Estimated by a model fitted to DFT

| Compound | Symmetry | Case | Theory | Remark | Result |
|---|---|---|---|---|---|
| polar orthorhombic HfO2 | - | Sr_Hf-W_Hf pair | ML-predicted HSE06 | shallow levels aren't counted | transition level above valence band (+2/0) 0.87 eV |
| SiC | F-43m | Cr substituting Si and migrating via a Si vacancy [+2], 3C | ML-estimated r2SCAN | - | diffusion barrier 6.08 eV |